Crystal & Functional & Electron injection barrier [eV] \\
\hline
Sn(100) on LiF(110) (rock salt structure) & ML-r2SCAN+rVV10 with HSE06 band edges & 6.11 \\